- CaMgSn$_{2}$S$_{4}$ (R$\bar{3}$m, no. 166): ML-DFT-r2SCAN directionally averaged lattice thermal conductivity κ$_{l}$ at 300 K for a monoisotopic composition (Peierls–Boltzmann equation, r2SCAN) 1.53 W m⁻¹ K⁻¹
- LiMg$_{3}$CoHg$_{3}$S$_{10}$ (P2$_{1}$/c, no. 14), temperature: 300: ML-r²SCAN+rVV10 directionally averaged lattice thermal conductivity κ$_{l}$ at 300 K for a monoisotopic composition (Peierls–Boltzmann equation, r2SCAN) 1.04 W m⁻¹ K⁻¹
- Mg$_{2}$GaO$_{5}$ (C2/c, no. 15), T/K = 300: ML-DFT-r2SCAN lattice thermal conductivity without isotope scattering 8.4 W m⁻¹ K⁻¹
- aluminium trifluoride (AlF$_{3}$) (R$\bar{3}$c, no. 167), T/K = 300: ML-DFT-r2SCAN lattice thermal conductivity without isotope scattering 21.4 W m⁻¹ K⁻¹